Learned estimates of DFT results for possibly hypothetical materials (not first-principles results)

Compound	Symmetry	System	Method	Remark	Result
Pu2(NH2)F3	Pmn2_1, no. 31	(100) face	ML-DFT (r2SCAN)	-	ionization energy 4.0 eV
BeAl10As10P2	I4122	-	ML-hybrid DFT (HSE06)	-	electronic permittivity 9
Ba9Sr6V10O35	P2_1/m, no. 11	(001) face, from the bulk band edges	ML-hybrid DFT (HSE06)	-	ionization energy 2.5 eV
(Sr,Ti)O_x-inserted amorphous SiO2/HfO2 (inserted cations: 75% Sr, 25% Ti)	-	-	ML-DFT (r2SCAN)	a learned potential made the glass; this method failed a lab check; the HfO2 is largely crystalline	threshold shift -0.92 V
PdAu2Ga8	Cmcm	-	ML-DFT (r2SCAN)	-	shear modulus 22 GPa
amorphous (Te0.78Ge0.22)O2	-	-	ML-r2SCAN+rVV10	a learned potential made the glass	Young's modulus 48 GPa
Nb3Si(100)/Au(111) stack, coincidence cell 2	-	-	ML-r2SCAN+rVV10	this method failed a lab check	work of separation 3.3 J/m²
CaHf gate on amorphous ZrO2, interfacial oxygen 2 nm⁻²	-	-	ML-DFT (r2SCAN)	a learned potential made the glass; this method failed a lab check	effective work function 3.5 eV